Learned estimates of DFT results for possibly hypothetical materials (not calculations):

Formula & Space group & Case & Theory & Remark & Result \\
\hline
O₂H₆N₂S & No. 2 & - & ML-r2SCAN+rVV10 & - & CBM effective mass 1.22 m_e \\
PbTiO₃/La₀.₅Y₀.₅Al₀.₂₅Lu₀.₇₅O₃ heterostructure, pseudomorphic on SrTiO₃(001) & - & - & an ML model of a dielectric-dependent hybrid + spin-orbit coupling & this method failed a lab check & hole barrier from PbTiO₃ into La₀.₅Y₀.₅Al₀.₂₅Lu₀.₇₅O₃ 0.69 eV \\
AlMo₄Cr₃ & No. 123 & - & ML-DFT-r2SCAN & - & free-carrier plasma frequency 3.95 eV \\
CsNbF₄·2H₂O & No. 15 & (1 1 1̄) face, from the bulk band edges & ML-r2SCAN+U & - & IP 5.46 eV \\
K₃FeO₃ & No. 14 & - & ML-r2SCAN+rVV10 and HSE06 & - & static εr 8.5 \\
indium monoselenide (InSe) & No. 194 & N_Se defect, growth conditions most conducive to defect formation & ML-r2SCAN+rVV10 with HSE06 band edges & further charges may be stable & defect formation energy with EF halfway between the VBM and CBM 2.47 eV \\
ThGa₂ & No. 194 & - & ML-PBEsol + spin-orbit coupling & - & ρ(300 K) 49 μΩ cm \\
glassy HfO₂-GeO₂-Ta₂O₅-MgO (34.4 mol% GeO₂, 13.3 mol% MgO and 11.1 mol% Ta₂O₅, balance HfO₂) & - & - & ML-DFT-r2SCAN & a learned potential made the glass & dielectric constant κ (static) 13.7 \\
glassy WO₃-Ta₂O₅-GeO₂ (24.1 mol% GeO₂ and 20.5 mol% Ta₂O₅, balance WO₃) & - & - & ML-r2SCAN+rVV10 & a learned potential made the glass & density 5.68 g/cm^3 \\
amorphous Si70Al15B15 oxynitride with 60% N & - & - & ML-r2SCAN+rVV10 & a learned potential made the glass & energy of formation -1.73 eV atom⁻¹ \\
Ge0.9375Sn0.0625/In0.5Al0.25Ga0.25As0.875Sb0.125 on InP(001) & - & - & ML-HSE06 + spin-orbit coupling & this method failed a lab check & hole barrier from Ge₀.₉₃₇₅Sn₀.₀₆₂₅ into In₀.₅Al₀.₂₅Ga₀.₂₅As₀.₈₇₅Sb₀.₁₂₅ 0.62 eV \\
GdNi₂In & No. 51 & (1 0 0) face & ML-DFT-r2SCAN & - & E_ads(H) from r2SCAN -0.81 eV \\
LiCl·H₂O & No. 63 & C_O defect & ML-DD-RSH-CAM & further charges may be stable & (+1/0) CTL above the VBM 4.48 eV \\
face-centered cubic Rh (111)/monoclinic MoO₂ (100), fit 4 & - & - & ML-r2SCAN+rVV10 & this method failed a lab check & ideal work of separation (W_sep) 2.27 J/m² \\
Sr4Mg2V3PO16 & P2/m & (001) surface, from the bulk band edges & ML-DFT-HSE06 & - & IP 7.05 eV \\
Y₂GaGe₂ & No. 71 & - & ML-DFT-r2SCAN & - & free-carrier plasma frequency 4.31 eV \\
Cu₂SiSnHBrO₄ & No. 62 & (0 0 1) face, from the bulk band edges & ML-r2SCAN+U+rVV10 & - & IP 5.28 eV \\
CsSbO₂ & No. 15 & - & ML-HSE06 with spin-orbit coupling & - & predicted electronic band gap 3.39 eV \\
ordered SrSn₀.₅Ge₁.₅P₃O₁₂ & No. 9 & (0 1 0) face & ML-DFT-r2SCAN & - & IP 7.29 eV \\
SrTi₂Zn₂ & No. 127 & - & ML-DFT-r2SCAN & - & predicted electronic band gap 0.00 eV \\
glassy Ge₄₅Se₄₂Sb₇Sr₆ & - & - & ML-DFT-r2SCAN & a learned potential made the glass & dielectric constant κ (static) 22.2 \\
GdPSe₃S & No. 2 & - & ML-r2SCAN+rVV10 & - & predicted electronic band gap 1.59 eV \\
rock-salt NiO (100) contacted by cubic SrPd₂ (100) & - & - & ML-r2SCAN+rVV10 with HSE06 band edges & this method failed a lab check & ΦBn 2.44 eV \\
La₂Al₃Ge₄ & No. 64 & - & ML-DFT-r2SCAN & - & compression modulus 75 GPa \\